{"compound": "YPd₂Zn₁₀", "space_group": "Fmmm", "method": "ML-r2SCAN", "mean linear thermal expansion at 300 K [ppm/K]": 17.4}
{"compound": "AuAl₂(111)/monolayer BiOBr", "method": "ML-r2SCAN+rVV10", "unrelaxed work of separation [J/m²]": 0.33}